| formula | space group | system | theory | remark | result |
|---|---|---|---|---|---|
| BaRh₂O₄ | I4̄m2, No. 119 | - | ML-DFT (r2SCAN) | - | mean lattice thermal conductivity with one isotope of each element at 300 K by the Boltzmann equation in r2SCAN 8.9 W/(m K) |
| InAlP (In content 87.5%)/AlGaAs (Al content 18.75%) interface on GaAs(001) | - | - | ML-HSE06 + SOC | this method failed a lab check | electron barrier from the first layer into the second 0.11 eV |
| YPdSb | F4̄3m, No. 216 | H interstitial, under the most favorable growth conditions for the defect | ML-r2SCAN with HSE06 band edges | further charges may be stable | formation energy with Fermi level in mid gap 1.50 eV |
| Ta₃B₂(100) (P4/mbm)/Zn(0001) (P6₃/mmc) interface | - | - | ML-r2SCAN+rVV10 | this method failed a lab check | work of separation 3.33 J/m² |
| Ar(100) (Fm3̄m)/ScAlN₂(010) (Pmc2₁) [wurtzite (10-10)], coincidence cell 3 | - | - | ML-r2SCAN+rVV10 with HSE06 band edges | - | valence offset (film less substrate) -6.53 eV |
| a-Ta–Al–Ti–O (22.9 at.% Ta, 6.1 at.% Al, 1.5 at.% Ti and 69.5 at.% O) | - | - | ML-r2SCAN+rVV10 | a learned potential made the glass | density 6.74 g/cm³ |
| GaAsP (P content 75%)/AlGaP (Al content 31.25%) interface on GaAs₀.₆₈₇₅P₀.₃₁₂₅(001) | - | - | ML-HSE06 + SOC | this method failed a lab check | electron barrier from the first layer into the second -0.22 eV |
| CdTe/MgSe0.25Te0.75 on InP(001) | - | - | ML-HSE06 + SOC | this method failed a lab check | hole barrier from the first layer into the second 0.88 eV |